Estimated by a model fitted to DFT

Pd(100) on an Y2GeO5(20-1) substrate by surrogate r2SCAN+rVV10 (remark: this method failed a lab check: work of separation) -> ideal work of separation 1.3 J/m^2
Fe(111) on a Zr(0001) substrate by surrogate r2SCAN+rVV10 -> ideal work of separation 4.5 J/m^2
AlB2(0001) on a V3Sb(111) substrate by surrogate r2SCAN+rVV10 -> ideal work of separation 4.1 J/m^2
AlN(10-10) on a TmN(100) substrate by surrogate r2SCAN+rVV10 -> ideal work of separation 1.7 J/m^2
SrO(100) on a PtP2(100) substrate by surrogate r2SCAN+rVV10 -> ideal work of separation 0.6 J/m^2
YB6(110) on a CuGaSe2(101) substrate by surrogate r2SCAN+rVV10 (remark: this method failed a lab check: work of separation) -> ideal work of separation 1.5 J/m^2
Cmcm TaB(001) on P42/nmc ZrO2(100) by surrogate r2SCAN+rVV10 (remark: this method failed a lab check: work of separation) -> ideal work of separation 2.5 J/m^2
Hf5Te4(110) on a PtSe2(0001) substrate by surrogate r2SCAN+rVV10 -> ideal work of separation 0.7 J/m^2
Pbcn Mo2C(010) on P63/mmc Mg(10-11) by surrogate r2SCAN+rVV10 -> ideal work of separation 3.1 J/m^2
P6/mmm LaCu2(10-10) on R-3m NaYS2(0001) by surrogate r2SCAN+rVV10 (remark: this method failed a lab check: work of separation) -> ideal work of separation 0.9 J/m^2
Hf5Ge3(10-10) on a Ga2AsP(112) [zincblende (110)] substrate by surrogate r2SCAN+rVV10 (remark: this method failed a lab check: work of separation) -> ideal work of separation 2.6 J/m^2
RuO2(100) on an Au(111) substrate by surrogate r2SCAN+rVV10 -> ideal work of separation 0.9 J/m^2
P63/mmc Pr(0001) on P42/mnm SnO2(110) by surrogate r2SCAN+rVV10 (remark: this method failed a lab check: work of separation) -> ideal work of separation 3.3 J/m^2
cubic TaN(100) on a CoSn2(101) substrate by surrogate r2SCAN+rVV10 -> ideal work of separation 1.7 J/m^2
Im-3m Ta(110) on Pm-3m SrTiO3(100) by surrogate r2SCAN+rVV10 (remark: this method failed a lab check: work of separation) -> ideal work of separation 2.9 J/m^2
VNi3(001) on a CsCuO(100) substrate by surrogate r2SCAN+rVV10 (remark: this method failed a lab check: work of separation) -> ideal work of separation 1.9 J/m^2
Fd-3m ZnFe2O4(111) on Pnnm RuP2(001) by surrogate r2SCAN+rVV10 -> ideal work of separation 1.6 J/m^2
P-3m1 Ti2O(0001) on P63/mmc Zr2InN(0001) by surrogate r2SCAN+rVV10 -> ideal work of separation 4.1 J/m^2
Pm-3m TmAu(100) on P42/mnm IrO2(110) by surrogate r2SCAN+rVV10 -> ideal work of separation 5.1 J/m^2
KNdS2(0001) on a rhombohedral MoS2(0001) substrate by surrogate r2SCAN+rVV10 -> ideal work of separation 0.3 J/m^2
P6/mmm TaB2(10-11) on Pm-3m ScPt3(111) by surrogate r2SCAN+rVV10 -> ideal work of separation 3.5 J/m^2
P4/nmm Ba2OTe(001) on Pca21 HfO2(100) by surrogate r2SCAN+rVV10 -> ideal work of separation 0.9 J/m^2
SrO(110) (rock salt structure) with a La(111) overlayer by surrogate r2SCAN+rVV10 (remark: this method failed a lab check: a work of adhesion's change between two substrates) -> ideal work of separation 1.6 J/m^2
TcP3(100) on a monoclinic BiVO4(11-1) substrate by surrogate r2SCAN+rVV10 -> ideal work of separation 0.6 J/m^2
hexagonal BN(0001) on a BaTe2(100) substrate by surrogate r2SCAN+rVV10 -> ideal work of separation 0.3 J/m^2
P6/mmm SrAg5(10-10) on Fm-3m LuN(100) by surrogate r2SCAN+rVV10 (remark: this method failed a lab check: work of separation) -> ideal work of separation 1.1 J/m^2
Ga2O3(100) (β-gallia structure) with an Y(0001) overlayer by surrogate r2SCAN+rVV10 (remark: this method failed a lab check: a work of adhesion's change between two substrates) -> ideal work of separation 2.1 J/m^2
P6/mmm YCo5(0001) on Fm-3m GeTe(110) by surrogate r2SCAN+rVV10 (remark: this method failed a lab check: work of separation) -> ideal work of separation 2.3 J/m^2
P63/mmc Hf(0001) on Pm-3m SrTiO3(100) by surrogate r2SCAN+rVV10 (remark: this method failed a lab check: work of separation) -> ideal work of separation 3 J/m^2
Ir(001) on LaGaO3(010) (orthorhombic perovskite structure) by surrogate r2SCAN+rVV10 (remark: this method failed a lab check: a work of adhesion's change between two substrates) -> ideal work of separation 2.3 J/m^2
NiAs(10-11) on a PtS2(0001) substrate by surrogate r2SCAN+rVV10 (remark: this method failed a lab check: work of separation) -> ideal work of separation 1 J/m^2
Au(110) on a MgBr2(0001) substrate by surrogate r2SCAN+rVV10 (remark: this method failed a lab check: work of separation) -> ideal work of separation 0.4 J/m^2